Machine-learning estimates, not calculations

orthorhombic Co2Si(101)/monoclinic CaAl4O7(100); ML-r2SCAN+rVV10 (remark: this method failed a lab check: work of separation); work of separation: 1.1 J/m²
hexagonal Dy(10-11)/tetragonal BaHCl(001); ML-r2SCAN+rVV10 (remark: this method failed a lab check: work of separation); work of separation: 0.5 J/m²
TaN(10-10) [P-62m]/rhombohedral GaF3(01-12); ML-r2SCAN+rVV10 (remark: this method failed a lab check: work of separation); work of separation: 2.2 J/m²
cubic NbRh3(100)/orthorhombic LaAsTe(001); ML-r2SCAN+rVV10 (remark: this method failed a lab check: work of separation); work of separation: 2.2 J/m²